ML-DFT (r2SCAN) predicts that the Al-Rh compound Al2Rh (space group #71) has a mean ε2 over 800–2500 nm (interband only, no Drude term) of 13.4.
ML-hybrid DFT (HSE06) gives N13H8F2O (space group #15) an estimated E_g^dir of 3.69 eV.
ML-r2SCAN + SOC gives K3Rb3Ca2Tl6I16 (space group R-3m) an electronic band gap at the r2SCAN+SOC level of 3.11 eV.
ML-DFT (r2SCAN) predicts that the V-Cu-Al compound V2CuAl (space group #11) has an intensity reflection coefficient at 550 nm of 55.1 %.
ML-r2SCAN+rVV10 predicts that CsRb2HPo (space group #123) has an electron m* (∥ c) of 0.34 mₑ.
ML-r2SCAN+rVV10 predicts that C12H10Br2HgTe2O4 (space group #2) has an electron DOS effective mass of 4.4 mₑ.
ML-DFT (r2SCAN) gives Ba3Bi16O23 (space group Cmmm) a F_vib including zero-point energy at 50 K of 41.5 meV per atom.
ML-r2SCAN + SOC gives CH6Cl6N3Sb (space group #14) a spin splitting of the conduction band of 0.0 meV.